ML estimates for materials that may not exist (not simulated directly):

Crystal	Space group	Functional	Long-wavelength refractive-index anisotropy
C4H10CdBr4F6N2	C2/c	ML-r2SCAN+rVV10 shifted to the HSE06 gap	0.09